Predictions of a model fitted to DFT for possibly hypothetical materials (not calculations)

We ran ML-r2SCAN+rVV10 with HSE06 band edges on monoclinic InNbO₄(010) on a cubic Si(111) substrate, lattice match 2 and found that its valence-band offset (film minus the substrate) is -3.43 eV.
When tetragonal CaHCl(001) on a cubic PbS(111) substrate is calculated with ML-r2SCAN+rVV10 with HSE06 band edges, the valence-band offset (film minus the substrate) is -3.51 eV.
When orthorhombic ScAlO₃(100) on a cubic BaSnO₃(100) substrate, lattice match 3 is calculated with ML-r2SCAN+rVV10 with HSE06 band edges, the valence-band offset (film minus the substrate) is -0.11 eV.
We ran ML-r2SCAN+rVV10 with HSE06 band edges on tetragonal Ag₂ZnSnS₄(001) on an orthorhombic InGaN₂(100) [wurtzite (11-20)] substrate and found that its valence-band offset (film minus the substrate) is -0.37 eV.
When P-4m2 InGaP2(001) [zincblende (100)] on Fd-3m Si(111), fit 4 is calculated with ML-r2SCAN+rVV10 with HSE06 band edges, the valence-band offset (film minus the substrate) is -0.22 eV.
When P63/mmc Li3As(10-10) on Pca21 Bi2MoO6(100) is calculated with ML-r2SCAN+rVV10 with HSE06 band edges, the valence-band offset (film minus the substrate) is 2.76 eV.
When R-3m Cs2O(0001) on Fm-3m Cs2PbCl6(111) is calculated with ML-r2SCAN+rVV10 with HSE06 band edges, the valence-band offset (film minus the substrate) is 1.75 eV.
When tetragonal Bi₂O₂Se(101) on a hexagonal MoS₂(0001) substrate is calculated with ML-r2SCAN+rVV10 with HSE06 band edges, the valence-band offset (film minus the substrate) is 0.64 eV.
We ran ML-r2SCAN+rVV10 with HSE06 band edges on orthorhombic FeSe₂(101) on a cubic GaP(110) substrate and found that its valence-band offset (film minus the substrate) is 0.13 eV.
When cubic Ca₃PN(100) on a monoclinic AlNbO₄(001) substrate is calculated with ML-r2SCAN+rVV10 with HSE06 band edges, the valence-band offset (film minus the substrate) is 4.33 eV.
We ran ML-r2SCAN+rVV10 with HSE06 band edges on orthorhombic LaCrO₃(100) on a cubic ZrCoBi(110) substrate and found that its valence-band offset (film minus the substrate) is -2.27 eV.
When cubic CsH(100) on a cubic PbTe(100) substrate is calculated with ML-r2SCAN+rVV10 with HSE06 band edges, the valence-band offset (film minus the substrate) is -0.74 eV.
We ran ML-r2SCAN+rVV10 with HSE06 band edges on P-31m Li2ZrF6(10-10) on C2/m HgCdO2(11-1) and found that its valence-band offset (film minus the substrate) is -4.40 eV.
When Pm-3m SrTiO3(110) on Fm-3m RbI(100) is calculated with ML-r2SCAN+rVV10 with HSE06 band edges, the valence-band offset (film minus the substrate) is -0.48 eV.
We ran ML-r2SCAN+rVV10 with HSE06 band edges on cubic Rb₂Te(111) on a tetragonal MgGeAs₂(001) substrate and found that its valence-band offset (film minus the substrate) is -0.46 eV.
We ran ML-r2SCAN+rVV10 with HSE06 band edges on R-3m KNdS2(10-14) on P-3m1 MgBr2(0001) (remark: 4f levels left out) and found that its valence-band offset (film minus the substrate) is 2.75 eV.
When R-3m CsICl2(01-12) on F-43m InP(110) is calculated with ML-r2SCAN+rVV10 with HSE06 band edges, the valence-band offset (film minus the substrate) is -1.14 eV.
We ran ML-r2SCAN+rVV10 with HSE06 band edges on orthorhombic AlInN₂(010) [wurtzite (10-10)] on a cubic BaSnO₃(100) substrate and found that its valence-band offset (film minus the substrate) is 1.25 eV.
We ran ML-r2SCAN+rVV10 with HSE06 band edges on orthorhombic BiGaO₃(010) on a cubic GaP(110) substrate and found that its valence-band offset (film minus the substrate) is -0.85 eV.
We ran ML-r2SCAN+rVV10 with HSE06 band edges on I4mm Pb2ZrTiO6(110) [perovskite (100)] on Fm-3m CaO(100) and found that its valence-band offset (film minus the substrate) is 0.64 eV.
When tetragonal NbBO₄(110) on a tetragonal La₂O₂Te(103) substrate is calculated with ML-r2SCAN+rVV10 with HSE06 band edges, the valence-band offset (film minus the substrate) is -3.55 eV.
We ran ML-r2SCAN+rVV10 with HSE06 band edges on hexagonal InN(101̄0) on a monoclinic In₂Si₂O₇(010) substrate and found that its valence-band offset (film minus the substrate) is 2.10 eV.
When trigonal SnSe₂(0001) on an orthorhombic Y₃TaO₇(010) substrate is calculated with ML-r2SCAN+rVV10 with HSE06 band edges, the valence-band offset (film minus the substrate) is 0.53 eV.
We ran ML-r2SCAN+rVV10 with HSE06 band edges on cubic BeTe(110) on a tetragonal AlInP₂(100) [zincblende (110)] substrate and found that its valence-band offset (film minus the substrate) is 0.31 eV.